Estimated by a model fitted to DFT

At the estimated r2SCAN+rVV10 level, P4/mmm Ba₂Nb₅O₉(001)/Fm3̄m Pt(100) shows a work of separation of 2.24 J/m².

At the estimated r2SCAN+rVV10 level, Pm-3m TbMg(100) on Pm-3m ScPd3(110) shows a work of separation of 3.76 J/m².

According to estimated r2SCAN+rVV10, R3̄m RbErS₂(0001)/R3̄m Th₃N₄(011̄5) has a work of separation of 0.32 J/m².

At the estimated r2SCAN+rVV10 level, CoAl(110) on Mo2C(110) (ζ-Fe2N structure) (remark: this method has passed no lab check, and failed one on pairs that react) shows a work of separation of 3.88 J/m².

According to estimated r2SCAN+rVV10, I4/m Ti5Se4(110) on F-43m GaAs(110) (remark: this method failed a lab check: work of separation) has a work of separation of 0.59 J/m².

At the estimated r2SCAN+rVV10 level, F-43m ZrCoBi(100) on I41/amd NbBO4(110) shows a work of separation of 1.8 J/m².

At the estimated r2SCAN+rVV10 level, Pnma Ca₂SiO₄(100)/I4̄2d CdSnAs₂(110) shows a work of separation of 0.53 J/m².

At the estimated r2SCAN+rVV10 level, I-42d AgGaTe2(110) on P42/mnm GeO2(100) shows a work of separation of 0.39 J/m².

At the estimated r2SCAN+rVV10 level, Fm3̄m Cu(111)/P4̄2₁m AgYTe₂(100) (remark: this method failed a lab check: work of separation) shows a work of separation of 1.33 J/m².

At the estimated r2SCAN+rVV10 level, a film of Sb(0001) on ZnF₂(110) (remark: this method failed a lab check: a work of adhesion's change between two substrates) shows a work of separation of 0.33 J/m².

At the estimated r2SCAN+rVV10 level, I4/mcm Ir3Si(001) on P-3m1 HfS2(0001) (remark: this method failed a lab check: work of separation) shows a work of separation of 1.24 J/m².

At the estimated r2SCAN+rVV10 level, Pnnm PtGe₂(110)/I4/mcm CuAl₂(211) shows a work of separation of 1.81 J/m².

At the estimated r2SCAN+rVV10 level, Fm3̄m PrH₂(111)/P6₃/mmc ZrNi₃(0001) shows a work of separation of 2.38 J/m².

According to estimated r2SCAN+rVV10, I4₁md NbP(001)/Fd3̄m LaNi₂(110) has a work of separation of 3.33 J/m².

According to estimated r2SCAN+rVV10, I-42d ZnGeAs2(110) on F-43m ZnSe(110) has a work of separation of 1.25 J/m².

At the estimated r2SCAN+rVV10 level, Cmcm Y3Ge4(001) on R-3m TlBiTe2(0001) (remark: this method failed a lab check: work of separation) shows a work of separation of 0.78 J/m².